BeSr2Sb2 (space group I-42d) by ML-hybrid DFT (HSE06) => predicted bandgap 0.8 eV